# Predictions of a model fitted to DFT for known or invented materials (not simulated directly)

Formula  Symmetry  Theory  Elastic stiffness constant C66 [GPa]
NbAl2  P4mm  ML-r2SCAN meta-GGA  124.0
Sr5Ga  C2/m  ML-r2SCAN meta-GGA  10.7
Sr5Al3  I4/mcm  ML-r2SCAN meta-GGA  18.2
MgTa2Ru3  P4/mmm  ML-r2SCAN meta-GGA  115.9
Pd3Te  Cmcm  ML-r2SCAN meta-GGA  28.3
La2Au3In  Fmmm  ML-r2SCAN meta-GGA  23.2
Sc2Ta2Ca  I4/mmm  ML-r2SCAN meta-GGA  34.6
Zr6FeS  C2/m  ML-r2SCAN meta-GGA  51.7